Compound; Functional; Remark; Unrelaxed work of separation [J/m²]
Si3Mo on amorphous HfO2; ML-DFT-r2SCAN; a learned potential made the glass; 1.7
crystalline WTa on a-Al2O3; ML-DFT-r2SCAN; a learned potential made the glass; 3.1
SnTi on a-HfO2, with 4.5 O/nm² at the interface; ML-DFT-r2SCAN; a learned potential made the glass; 3.1
largely disordered Y3Pt on a-Al2O3; ML-DFT-r2SCAN; a learned potential made the glass; 4.1
crystalline CuMoC2 on amorphous ZrO2; ML-DFT-r2SCAN; a learned potential made the glass; 2.0
crystalline RuTa on a-HfSiO4, with 2 O/nm² at the interface; ML-DFT-r2SCAN; a learned potential made the glass; 2.1
crystalline MoNb on amorphous HfSiO4 with 2 O/nm² between them; ML-DFT-r2SCAN; a learned potential made the glass; 1.7
crystalline Ru on amorphous HfSiO4 with 7 O/nm² between them; ML-DFT-r2SCAN; a learned potential made the glass; 0.7
crystalline W3HfN4 on a-HfSiO4, with 4.5 O/nm² at the interface; ML-DFT-r2SCAN; a learned potential made the glass; 3.0
Mg3Si on a-ZrO2; ML-DFT-r2SCAN; a learned potential made the glass; 2.2
PbPt on a-SiO2; ML-DFT-r2SCAN; a learned potential made the glass; 0.1
BaTl on a-ZrO2; ML-DFT-r2SCAN; a learned potential made the glass; 2.2
crystalline ZrWC2 on amorphous HfO2 with 4.5 O/nm² between them; ML-DFT-r2SCAN; a learned potential made the glass; 3.1
Rh3Ti on amorphous ZrO2; ML-DFT-r2SCAN; a learned potential made the glass; 2.4
Ta3Ag on a-Al2O3; ML-DFT-r2SCAN; a learned potential made the glass; 1.5
Ir3Sb on amorphous ZrO2; ML-DFT-r2SCAN; a learned potential made the glass; 0.6